RbNa2GaO3 (Pmmn) by ML-r2SCAN => electron Frohlich coupling 2.68
Ge3P4 (P-43m), at 300 K by ML-r2SCAN => median free path (heat carriers) 109 nm